1. a-Al0.11As0.07Sb0.43Se0.39: ML-r2SCAN (remark: a learned potential made the glass) low-frequency dielectric constant 26.8
2. amorphous Y19As12S41Te28: ML-r2SCAN+rVV10 (remark: a learned potential made the glass) energy of formation -0.65 eV atom⁻¹
3. FeCo5 (space group Cmmm), neutral Fe vacancy defect (Vac_Fe), under iron-rich conditions: ML-r2SCAN ΔEf 2.07 eV
4. Y3Rh8Pd (space group R3m), (11-20) surface: ML-r2SCAN surface energy γ 1.97 J/m^2
5. amorphous Si75B16Ba9 oxynitride with 7% N: ML-r2SCAN+rVV10 (remark: a learned potential made the glass) E 59 GPa
6. K2Hf3TaMn8In8 (space group R-3m), (01-12) surface plane: ML-PBEsol E_vac − EF 3.54 eV
7. RaCoNpO6 (space group P-42m): ML-r2SCAN+U mh* 3.8 m_e
8. monolayer WSe2 on Ni(111): ML-r2SCAN+rVV10 unrelaxed work of separation W_sep 1.07 J/m^2
9. GaS2 (space group P-1): ML-r2SCAN+rVV10, without spin-orbit coupling, over all directions effective mass of electrons 0.44 m_e
10. Ba3Sr3Sn16Au6 (space group R-3m), (10-17) surface plane: ML-r2SCAN surface energy γ 0.56 J/m^2
11. MnInCrS4 (space group P4_122), Cr vacancy defect (Vac_Cr): ML-r2SCAN with HSE06 band edges (remark: further charges may be stable) (0/-1) charge transition level above the VBM 0.80 eV
12. TiN (001) on top of PbWO4 (001): ML-r2SCAN+rVV10 (remark: this method failed a lab check) work of separation 0.89 J/m^2
13. 1L-arsenene in contact with Pd (110): ML-r2SCAN+rVV10 unrelaxed work of separation W_sep 2.64 J/m^2
14. InGaAs (18.75% In)/AlAs interface (substrate: In0.125Al0.875As(001)): ML-HSE06+SOC (remark: this method failed a lab check) VBO (In0.1875Ga0.8125As relative to AlAs) 0.58 eV
15. LaYMn2Mo2O11 (space group C2/c), at 300 K: ML-r2SCAN lattice thermal conductivity without isotope scattering 1.81 W/(m K)
16. amorphous SiO2/HfO2 gate stack with 50% In–50% Nb oxide dipole layer: ML-r2SCAN (remark: a learned potential made the glass; this method failed a lab check; the HfO2 is largely crystalline) ΔVt -0.139 V
17. Ba3LaTi5AlGe2O20 (space group P2_1/c): ML-r2SCAN estimated band gap 3.11 eV
18. La2Cu4Mn3As (space group P4mm): ML-r2SCAN plasma energy ħω_p 2.00 eV
19. Dy2Si2O7 (space group P41212): ML-r2SCAN (remark: without LO-TO splitting) ω_max(Γ) 1059 cm^-1
20. UTiV2H6 (space group Amm2), (120) surface: an ML model of the study of adsorption in HSE06+D4 (starting from r2SCAN's structures) HSE06-D4 adsorption energy of CO -2.45 eV
21. InTi2S6 (space group C2/m), (10-1) surface plane: ML-RPBE sulfur adsorption energy calculated with the RPBE functional 0.57 eV
22. Y2SiO5 (space group C2/c), Pd interstitial (Pd_i): an ML model of the study of a defect (r2SCAN, against HSE06's band edges) (remark: further charges may be stable) defect formation energy E_f (EF at midgap, most favorable chemical potentials) 3.14 eV
23. K5HCl4 (space group R-3m): ML-r2SCAN+rVV10 E_form -1.86 eV atom⁻¹
24. Hg2Pd16WSeO9 (space group P4/m): ML-r2SCAN B0 149 GPa